Estimates for ideal, clean interfaces

Fm-3m ZrC(100) on P4/nmm AcOCl(001) by ML-estimated r2SCAN+rVV10 (remark: this method failed a lab check: work of separation) → interface separation energy 0.4 J m⁻²
vanadium(110)/C40-structured niobium disilicide (0001) interface by ML-estimated r2SCAN+rVV10 (remark: this method has passed no lab check, and failed one on pairs that react) → work of interfacial separation per unit area 5.2 J m⁻²
P21/m TaSe3(001) on F-43m LiZnN(110) by ML-estimated r2SCAN+rVV10 (remark: this method failed a lab check: work of separation) → interface separation energy 1 J m⁻²
hexagonal molybdenum monocarbide (10-10) deposited on cubic ScAuSn(100) by ML-estimated r2SCAN+rVV10 (remark: this method failed a lab check: work of separation) → interface separation energy 2.5 J m⁻²
cubic potassium(110) deposited on orthorhombic Cu3Al(021) by ML-estimated r2SCAN+rVV10 → interface separation energy 1.2 J m⁻²
tetragonal diplatinum silicide (112) deposited on hexagonal molybdenum monocarbide (10-10) by ML-estimated r2SCAN+rVV10 → interface separation energy 3.3 J m⁻²
tetragonal calcium tungstate (001) deposited on cubic magnesium selenide (100) by ML-estimated r2SCAN+rVV10 → interface separation energy 1.1 J m⁻²
cubic potassium chloride (100) deposited on tetragonal magnesium fluoride (100) by ML-estimated r2SCAN+rVV10 → interface separation energy 0.3 J m⁻²
Pm-3m CoAl(111) on Fm-3m CaF2(111) by ML-estimated r2SCAN+rVV10 (remark: this method failed a lab check: work of separation) → interface separation energy 1.2 J m⁻²
rhombohedral Ba2NF(01-12) deposited on orthorhombic Ca3SiO(110) by ML-estimated r2SCAN+rVV10 → interface separation energy 1.1 J m⁻²
cubic BaNbO3(110) deposited on cubic lanthanum monosulfide (100) by ML-estimated r2SCAN+rVV10 → interface separation energy 1.1 J m⁻²
monoclinic Ga4GeO8(20-1) deposited on orthorhombic barium iodide (001) by ML-estimated r2SCAN+rVV10 → interface separation energy 0.4 J m⁻²